Please note that all values here are machine-learned estimates of the indicated method's results, not actual calculations or measurements. Some random noise has been added.

What does ML-estimated r2SCAN+rVV10 give for the relaxed work of separation (impurity left on the energetically preferred surface) of the Sb(0001)/YB6(111) (calcium hexaboride structure) stack with an amount of N equivalent to 0.86 ML between the layers (remark: this method has passed no lab check, and failed one on pairs that react)? 0.2 J/m².
Here the pair binding energy (neutral charge states, negative if unbound) for SiGe, ordered as zinc blende (the real alloy is random) with interstitial F sitting right next to Ni at an interstitial site is given by ML-estimated HSE06 as about 0.7 eV.
The predicted defect-pair binding energy for a pair of adjacent defects in SiGe, ordered as zinc blende (the real alloy is random) comprising the Cr_i defect and W substituting for Si (remark: all defects neutral), using ML-estimated HSE06, is about 2.45 eV.
For the nearest-neighbour pair of substitutional Al and Na on a host lattice site in silicon (remark: all defects neutral), the pairwise binding energy at the ML-estimated HSE06 level of theory is 1.3 eV.
Result for a single Co atom replacing Zn next to Pt at a site normally held by Zn in ZnO (P63mc) (remark: all defects neutral), ML-estimated HSE06 level, defect-defect binding energy: about 2.0 eV.
Based on ML-estimated HSE06, the defect-pair binding energy for the first-neighbour pair formed by Cr at an interstitial site and a single Pt atom replacing Ge in germanium (remark: all defects neutral) is estimated at 1.57 eV.
ML-estimated r2SCAN predicts the interfacial dopant segregation energy for Sn occupying one Si site at the interface of Si(001) with an overlayer of amorphous Al2O3 (remark: an idealized interface; a learned potential made the glass) to be 0.1 eV.
ML-estimated HSE06 predicts the binding energy (cost of moving the two defects far apart, all species neutral) for Zn substituting for Zr adjacent to Ta at a site normally held by Zr in ZrSiO4 (I41/amd) to be about 5.03 eV.
Next is substitutional Zn on the Si site at the buried interface of Pt2Si (ThH2 type)-covered Si(110) (remark: an idealized interface), where ML-estimated r2SCAN puts the solute segregation energy (energy with the dopant at its preferred interface site less that with it in the semiconductor) at -1.7 eV.
With the ML-estimated r2SCAN+rVV10 functional, the separation energy per unit area (after relaxation, impurity kept on the side that minimizes the energy) for Al(111) deposited over Cl at 0.56 monolayer coverage on TaSi2(11-21) (C40 structure) (remark: this method has passed no lab check, and failed one on pairs that react) works out to 0.83 J/m².
Evaluating the interface segregation energy for a single Fe interstitial placed at the CoSi2-on-SiGe(110) interface (remark: an idealized interface) with ML-estimated r2SCAN gives -3.1 eV.
The entry for a single Nb atom replacing Ge in the first coordination shell of Y substituting for Ge in SiGe (F-43m) records the ML-estimated HSE06 pair binding strength (energy by which the neutral pair lies below its separate neutral constituents) as about 2.19 eV.
Turning to Ga occupying one Ge site at the interface that Ge(110) forms with CaGe (remark: an idealized interface), the ML-estimated r2SCAN segregation energy (negative when the best interface site is more stable than a site inside the semiconductor) amounts to -0.3 eV.
Note on the 1NN complex of substitutional Na on the Zn site with a vacancy on the Zn sublattice in zinc-blende ZnSe (remark: all defects neutral): pairwise binding energy with ML-estimated HSE06 is 0.7 eV.
We report the ML-estimated r2SCAN interfacial work of separation (both surfaces relaxed, impurity retained by the one that binds it more strongly) for the Pd(001)-on-PbF2(111) (fluorite structure) interface carrying 13.3 Cl atoms per square nanometre (remark: not checked against measurements) as 0.0 J/m2.
The ML-estimated r2SCAN functional places the separation energy per unit area (after relaxation, impurity kept on the side that minimizes the energy) for polar orthorhombic hafnia-type HfO2(100) covered first with H at 0.54 monolayer coverage and then with Rh(001) (remark: not checked against measurements) at 0.9 J/m2.
